{"formula": "trigonal Sc2Y4Se3O14", "sg": "No. 149", "xc": "ML-r2SCAN", "modulus of elasticity in shear [GPa]": 44}
{"formula": "(100) cubic Pd3Ga surface", "sg": "No. 221", "xc": "ML-RPBE", "E_surf [J/m^2]": 1.1}
{"formula": "single-layer MoSSe (S side down)/Mo(110)", "xc": "ML-r2SCAN+rVV10", "unrelaxed work of adhesion [J/m^2]": 2.0}
{"formula": "YPO4(100) (zircon type) with a CuPd(110) overlayer", "xc": "ML-r2SCAN+rVV10", "remark": "this method failed a lab check", "reversible work per unit area to separate the interface into two free surfaces [J/m^2]": 0.9}
{"formula": "Na2YOsO6", "sg": "I4/mmm", "xc": "ML-r2SCAN", "ΔE_f [eV per atom]": -2.0}
{"formula": "orthorhombic SnS", "sg": "No. 62", "case": "at a temperature of 300 K", "xc": "ML-r2SCAN+rVV10", "isotopically pure lattice thermal conductivity [W/m·K]": 2.5}
{"formula": "(11-20) rhombohedral Sn7Ni4As6 surface", "sg": "No. 148", "xc": "ML-r2SCAN", "E_surf [J/m^2]": 0.6}
{"formula": "β-Ga1.5Al0.5O3/β-In0.25Al0.75GaO3 (substrate: β-In0.25Ga1.75O3(001))", "xc": "an ML model of a dielectric-dependent hybrid with spin–orbit coupling", "remark": "this method failed a lab check", "conduction band step from β-Al0.5Ga1.5O3 to β-Al0.75In0.25GaO3 [eV]": 0.1}